This document contains no calculations or measurements, only machine-learned estimates of what each named method would give. Some random noise has been added.

With estimated r²SCAN, the segregation energy per atom (most stable interface position minus a position inside the semiconductor) for the Ti2Pd/Ge(111) heterointerface hosting Li at an interstitial site (remark: an idealized interface) is -0.7 eV.
As for a monovacancy with four Te substituted in its first shell in α-Ge, the total binding energy (energy released on assembling the neutral cluster from isolated neutral defects) with estimated HSE06 comes out at 8.8 eV.
We consider Mg on Zr's site next to interstitial H in ZrSiO4 (I41/amd), for which the estimated HSE06 Eb for neutral pair from neutral constituents (energy cost of separating the pair) is 5.26 eV.
The value we adopt for the estimated HSE06 binding energy (positive if they attract) (between neutral defects) of the O interstitial complexed with the Mn interstitial in diamond (carbon) is 5.32 eV.
For Au on Ga's site next to Zr on Ga's site in β-Ga2O3 (C2/m), the association energy (neutral defects, positive = bound) at the estimated HSE06 level of theory is 1.62 eV.
